{"compound": "Ce2SiO4Se", "space_group": "C2/m", "system": "O migration by the vacancy mechanism, charge: -2, path: the easiest", "method": "ML-HSE06 on a learned potential's paths", "migration barrier Em [eV]": 0.64}
{"compound": "Ba₄TiO₆", "space_group": "R3̄c", "system": "oxygen diffusion via vacancies, ion charge: -2, path: the easiest", "method": "ML-HSE06 on a learned potential's paths", "migration barrier Em [eV]": 0.49}
{"compound": "HoCo2Ge2", "space_group": "I4/mmm", "system": "Co migration by the interstitial mechanism, path: the easiest", "method": "ML-r²SCAN on a learned potential's paths", "migration barrier Em [eV]": 1.04}
{"compound": "Rb₂UO₄", "space_group": "I4/mmm", "system": "oxygen interstitial migration, path: the easiest", "method": "ML-r²SCAN on a learned potential's paths", "migration barrier Em [eV]": 1.46}
{"compound": "MgTi₉Tl₃In₂Si₂", "space_group": "I4/mmm", "system": "indium interstitial migration, path: the easiest", "method": "ML-r²SCAN on a learned potential's paths", "migration barrier Em [eV]": 0.36}
{"compound": "Cr₆Si₂Ir₂C", "space_group": "P2/m", "system": "iridium interstitial migration, path: the easiest", "method": "ML-r²SCAN on a learned potential's paths", "migration barrier Em [eV]": 1.03}
{"compound": "Lu₂Hf₂N₃", "space_group": "C2/m", "system": "lutetium diffusion via vacancies, path: the easiest", "method": "ML-r²SCAN on a learned potential's paths", "migration barrier Em [eV]": 2.68}
{"compound": "GaHfBO₅", "space_group": "P1̄", "system": "oxygen diffusion via vacancies, ion charge: -2, path: the easiest", "method": "ML-r²SCAN on a learned potential's paths", "migration barrier Em [eV]": 1.07}
{"compound": "In₂Ga₃N₅", "space_group": "F4̄3m", "system": "nitrogen diffusion via vacancies, ion charge: -3, path: the easiest", "method": "ML-r²SCAN on a learned potential's paths", "migration barrier Em [eV]": 2.04}
{"compound": "ZnGa₄O₇", "space_group": "C2/c", "system": "zinc diffusion via vacancies, ion charge: 2, path: the easiest", "method": "ML-HSE06 on a learned potential's paths", "migration barrier Em [eV]": 2.25}
{"compound": "BaThO₃", "space_group": "Pnma", "system": "oxygen diffusion via vacancies, ion charge: -2, path: the easiest", "method": "ML-r²SCAN+U on a learned potential's paths", "migration barrier Em [eV]": 0.45}
{"compound": "Be₇SiN₆", "space_group": "P3̄m1", "system": "nitrogen diffusion via vacancies, ion charge: 2, path: the easiest", "method": "ML-HSE06 on a learned potential's paths", "migration barrier Em [eV]": 2.64}
{"compound": "Cd₂Bi₂O₅", "space_group": "Pnma", "system": "cadmium diffusion via vacancies, ion charge: 2, path: the easiest", "method": "ML-r²SCAN on a learned potential's paths", "migration barrier Em [eV]": 1.18}
{"compound": "Ca₂MnSbO₆", "space_group": "P2₁/m", "system": "calcium diffusion via vacancies, ion charge: 2, path: the easiest", "method": "ML-HSE06 on a learned potential's paths", "migration barrier Em [eV]": 2.41}
{"compound": "Cu2CdSnSe2S2", "space_group": "C2", "system": "Cu migration by the vacancy mechanism, charge: 1, path: the easiest", "method": "ML-r²SCAN on a learned potential's paths", "migration barrier Em [eV]": 0.98}
{"compound": "Al31RhO48", "space_group": "R3", "system": "Rh migration by the vacancy mechanism, charge: 2, path: the easiest", "method": "ML-r²SCAN on a learned potential's paths", "migration barrier Em [eV]": 3.83}
{"compound": "Rb₃AuTe₂", "space_group": "R3̄c", "system": "rubidium interstitial migration, path: the easiest", "method": "ML-r²SCAN on a learned potential's paths", "migration barrier Em [eV]": 0.23}
{"compound": "C14H28Cu2O20", "space_group": "P-1", "system": "H migration by the vacancy mechanism, charge: 2, path: the easiest", "method": "ML-HSE06 on a learned potential's paths", "migration barrier Em [eV]": 0.69}
{"compound": "Pb₂PaVO₆", "space_group": "C2/m", "system": "lead diffusion via vacancies, ion charge: 2, path: the easiest", "method": "ML-r²SCAN on a learned potential's paths", "migration barrier Em [eV]": 1.97}
{"compound": "YMnGa₂", "space_group": "Cmcm", "system": "manganese interstitial migration, path: the easiest", "method": "ML-r²SCAN on a learned potential's paths", "migration barrier Em [eV]": 0.60}
{"compound": "Ti12CuRu3", "space_group": "R32", "system": "Ti migration by the interstitial mechanism, path: the easiest", "method": "ML-r²SCAN on a learned potential's paths", "migration barrier Em [eV]": 0.37}
{"compound": "SrBiO3", "space_group": "R-3", "system": "Sr migration by the vacancy mechanism, charge: 2, path: the easiest", "method": "ML-HSE06 on a learned potential's paths", "migration barrier Em [eV]": 1.85}
{"compound": "Tm2Ru2O7", "space_group": "Fd-3m", "system": "O migration by the vacancy mechanism, charge: -2, path: the easiest", "method": "ML-r²SCAN on a learned potential's paths", "migration barrier Em [eV]": 0.71}
{"compound": "PH₉C₂N₄O₄", "space_group": "Cm", "system": "nitrogen diffusion via vacancies, ion charge: 3, path: the easiest", "method": "ML-r²SCAN on a learned potential's paths", "migration barrier Em [eV]": 1.06}